Machine-learning estimates for possibly hypothetical materials (not first-principles results).

In$_{0.1875}$Ga$_{0.8125}$P/Ge grown on GaAs(001) was studied in ML-HSE06 + spin-orbit coupling, where its predicted band gap E$_{g}$ of In$_{0.1875}$Ga$_{0.8125}$P equals 1.85 eV.